Crystal & Space group & System & Functional & Remark & Result \\
\hline
CdAl4As4Te & R3m & As on Te's site & ML-r²SCAN with HSE06 band edges & further charges may be stable & (0/−) acceptor level above the valence band 0.46 eV \\
Ca3MgTi2O8 & C2/c & (001) surface & ML-r²SCAN & - & ionisation energy 5.51 eV \\
CuAl on AlGaN2(10-10) & - & - & ML-r²SCAN with HSE06 band edges & this method failed a lab check & φ$_{Bn}$ 1.77 eV \\
stack of two AgSe monolayers & - & - & ML-r²SCAN+rVV10 & this method failed a lab check & work of adhesion 0.383 J m⁻² \\